Formula; Symmetry; Theory; B_0 [GPa]
Ta10Zn2Cr2Co3Mo2; Pmma; ML-r2SCAN+rVV10; 213